Q: What does ML-r2SCAN + spin-orbit coupling give for NaCsY2Cl8 (No. 65)?
A: The α (VB spin splitting) is 0.000 eV Å.

Q: What does ML-r2SCAN + spin-orbit coupling give for Fr2PtSe2 (Immm)?
A: The α (VB spin splitting) is 0.000 eV Å.

Task: estimate the ML-r2SCAN + spin-orbit coupling result for MoGd<sub>2</sub>O<sub>6</sub> (P-4, tetragonal).
Answer: α (VB spin splitting) 0.069 eV Å

Q: What does ML-r2SCAN + spin-orbit coupling give for RbNaScBiO5 (P4/nmm)?
A: The α (VB spin splitting) is 0.000 eV Å.

Q: What does ML-r2SCAN + spin-orbit coupling give for Na<sub>2</sub>H<sub>2</sub>P<sub>2</sub>O<sub>7</sub> (Fddd, orthorhombic)?
A: The α (VB spin splitting) is 0.000 eV Å.

Task: estimate the ML-r2SCAN + spin-orbit coupling result for InAlTeO<sub>6</sub> (P-31c, trigonal).
Answer: α (VB spin splitting) 0.000 eV Å

Q: What does ML-r2SCAN + spin-orbit coupling give for RbBaNbS4 (Pnma)?
A: The α (VB spin splitting) is 0.000 eV Å.

Task: estimate the ML-r2SCAN + spin-orbit coupling result for Tl<sub>2</sub>CsSe<sub>2</sub>S<sub>10</sub>IO<sub>8</sub> (P-1, triclinic).
Answer: α (VB spin splitting) 0.000 eV Å

Task: estimate the ML-r2SCAN + spin-orbit coupling result for C11H11ZnN3O8 (P-1).
Answer: α (VB spin splitting) 0.000 eV Å

Q: What does ML-r2SCAN + spin-orbit coupling give for C<sub>22</sub>H<sub>18</sub>Zr<sub>4</sub>O<sub>6</sub> (P-1, triclinic)?
A: The α (VB spin splitting) is 0.000 eV Å.

Q: What does ML-r2SCAN + spin-orbit coupling give for Mg<sub>2</sub>Sb<sub>3</sub>I (C2/c, monoclinic)?
A: The α (VB spin splitting) is 0.000 eV Å.

Q: What does ML-r2SCAN + spin-orbit coupling give for AgNa<sub>5</sub>Sb<sub>2</sub> (P6<sub>3</sub>/mmc, hexagonal)?
A: The α (VB spin splitting) is 0.000 eV Å.

Q: What does ML-r2SCAN + spin-orbit coupling give for Na<sub>4</sub>RbFrBr<sub>6</sub> (Immm, orthorhombic)?
A: The α (VB spin splitting) is 0.000 eV Å.

Task: estimate the ML-r2SCAN + spin-orbit coupling result for RbMnO4 (P-3m1).
Answer: α (VB spin splitting) 0.000 eV Å

Task: estimate the ML-r2SCAN + spin-orbit coupling result for Sn<sub>3</sub>Ca<sub>9</sub>H<sub>12</sub>O<sub>8</sub> (P2<sub>1</sub>/m, monoclinic).
Answer: α (VB spin splitting) 0.000 eV Å

Task: estimate the ML-r2SCAN + spin-orbit coupling result for PaNa<sub>2</sub>P<sub>3</sub> (C2/m, monoclinic).
Answer: α (VB spin splitting) 0.000 eV Å